Answer: the room-temperature ML-estimated total thermal conductivity of Al0.11Ga1.89O3 is 6.6 W m⁻¹ K⁻¹.
So the ML-estimated coefficient of thermal conductivity of Hg0.8Ba0.2Te is 0.47 W/m·K.
ML-estimated thermal conductivity k (In2Ti2O7): 0.0181 W/(cm K)
Figure 3. Structure of Rh12Mg17, whose ML-estimated room-temperature thermal conductivity is 58 W/(m K).
Answer: the room-temperature ML-estimated thermal conductivity λ of ZnH4SO6 is 0.85 W/(m K).
Likewise, Tm0.5Lu0.5H3O3 possesses an ML-estimated thermal conductivity of 1.0 W/mK.
tetragonal ZnKBi (space group P4/nmm, no. 129)'s room-temperature ML-estimated thermal conductivity is 2.17 W/(m K).
Here we consider Hg2Be2MgTe5, which has an ML-estimated room-temperature thermal conductivity of 1.68 W/(m K).
The ML-estimated thermal conductivity associated with Ca2Cs3I7 is 0.185 W/(m K).
Inset: GaO2; ML-estimated thermal conductivity = 13.5 W/(m K).
IIRC the ML-estimated thermal conductivity κ of Y1.8Gd0.2SiO5 is around 4.64 W m⁻¹ K⁻¹.